## film of a-Be2Lu2O5 on GaN
ML-r2SCAN with hybrid band edges results
remark: a learned potential made the glass; this method failed a lab check
conduction band discontinuity (barrier for electrons): 1.94 eV

## amorphous P0.9Zn0.1O1.45 on InGaAs2
ML-r2SCAN with hybrid band edges results
remark: a learned potential made the glass; this method failed a lab check
conduction band discontinuity (barrier for electrons): 4.76 eV

## film of a-B0.9Mg0.1O1.45 on GaN
ML-r2SCAN with hybrid band edges results
remark: a learned potential made the glass; this method failed a lab check
conduction band discontinuity (barrier for electrons): 4.52 eV

## film of a-Sc0.8Mg0.2O1.4 on GaN
ML-r2SCAN with hybrid band edges results
remark: a learned potential made the glass; this method failed a lab check
conduction band discontinuity (barrier for electrons): 1.70 eV

## amorphous Ta1O1.52As0.65 on GaN
ML-r2SCAN with hybrid band edges results
remark: a learned potential made the glass; this method failed a lab check
conduction band discontinuity (barrier for electrons): 0.77 eV

## film of a-Ti0.9Dy0.1O1.95 on SiGe
ML-r2SCAN with hybrid band edges results
remark: a learned potential made the glass; this method failed a lab check; 4f levels left out
conduction band discontinuity (barrier for electrons): 0.54 eV

## amorphous Pr1O1.29N0.14 on GaN
ML-r2SCAN with hybrid band edges results
remark: a learned potential made the glass; this method failed a lab check; 4f levels left out
conduction band discontinuity (barrier for electrons): 1.05 eV

## film of a-HfO0.44P1.04 on InAlAs2
ML-r2SCAN with hybrid band edges results
remark: a learned potential made the glass; this method failed a lab check
conduction band discontinuity (barrier for electrons): 0.96 eV

## film of a-Lu0.9Al0.1O1.5 on 4H-SiC
ML-r2SCAN with hybrid band edges results
remark: a learned potential made the glass; this method failed a lab check
conduction band discontinuity (barrier for electrons): 0.15 eV

## film of a-Ge0.9Hf0.1O2 on InSb
ML-r2SCAN with hybrid band edges results
remark: a learned potential made the glass; this method failed a lab check
conduction band discontinuity (barrier for electrons): 2.17 eV

## film of a-Lu0.7Pr0.3O1.5 on GaN
ML-r2SCAN with hybrid band edges results
remark: a learned potential made the glass; this method failed a lab check; 4f levels left out
conduction band discontinuity (barrier for electrons): 1.40 eV

## amorphous TbN on monolayer MoS2
ML-r2SCAN with hybrid band edges results
remark: a learned potential made the glass; this method failed a lab check; 4f levels left out
conduction band discontinuity (barrier for electrons): 1.41 eV

## film of a-Si0.8Lu0.2O1.9 on GaAs
ML-r2SCAN with hybrid band edges results
remark: a learned potential made the glass; this method failed a lab check
conduction band discontinuity (barrier for electrons): 3.37 eV

## amorphous N2O3 on InGaSb2
ML-r2SCAN with hybrid band edges results
remark: a learned potential made the glass; this method failed a lab check
conduction band discontinuity (barrier for electrons): 3.04 eV

## film of a-B0.8Mg0.2O1.4 on GaP
ML-r2SCAN with hybrid band edges results
remark: a learned potential made the glass; this method failed a lab check
conduction band discontinuity (barrier for electrons): 3.29 eV

## film of a-Ta0.9Sc0.1O2.4 on 4H-SiC
ML-r2SCAN with hybrid band edges results
remark: a learned potential made the glass; this method failed a lab check
conduction band discontinuity (barrier for electrons): 0.37 eV